Calculated results with some random noise added

Calculations on the carbon–vacancy complex (C_Si–V_Si) in 4H-SiC (P63mc, No. 186) with approximate hybrid DFT (HSE06) (remark: C_Si–v_Si(+1) can rearrange into a lower defect; C_Si–v_Si can rearrange into a lower defect; v_Si can rearrange into a lower defect) yield a binding energy (positive if they attract) (C_Si(0) + v_Si(0) + h⁺ → C_Si–v_Si(+1)) of 1.05 eV.

With approximate hybrid DFT (HSE06), we obtain for the cadmium–fluorine complex (Cd_Ga–F_i) in wurtzite GaN (P63mc, No. 186) (remark: Cd_Ga–F_i can rearrange into a lower defect) a transition level below conduction band (-1/-2) of 1.86 eV.

Calculations on the titanium–nitrogen complex (Ti_Hf–N_i) in monoclinic HfO2 with approximate hybrid DFT (HSE06) (remark: Ti_Hf–N_i can rearrange into a lower defect) yield a transition level above valence band (+3/+2) of 1.6 eV.

With approximate hybrid DFT (HSE06), we obtain for Bi on Si's site next to C on Si's site in diamond cubic Si (Fd-3m) a transition level above valence band (0/-1) of 0.77 eV.

With approximate hybrid DFT (HSE06), we obtain for the cadmium–vacancy complex (Cd_Ga–V_Ga) in zincblende GaP (remark: Cd_Ga–v_Ga(0) can rearrange into a lower defect; the host may rearrange around Cd_Ga–v_Ga(0); Cd_Ga–v_Ga can rearrange into a lower defect; v_Ga can rearrange into a lower defect) a binding energy (positive if they attract) (between neutral defects) of 2.06 eV.

With approximate hybrid DFT (HSE06), we obtain for C on As's site next to a vacancy of B in cubic BAs (F-43m) a binding energy (positive if they attract) (C_As(-1) + v_B(-1) → C_As–v_B(-2)) of 0.08 eV.

With approximate hybrid DFT (HSE06), we obtain for the silicon–zirconium complex (Si_Y–Zr_Y) in cubic Y2O3 (Ia-3, No. 206) (remark: some electrons of Si_Y(-2) may be the host's own) a binding energy (positive if they attract) (Fermi level at the conduction band's bottom) of 0.56 eV.

Calculations on diffusion of interstitial helium in α-quartz GeO2 (q = 0) with approximate hybrid DFT (HSE06) yield a migration barrier (along [0 0 1]) of 0.58 eV.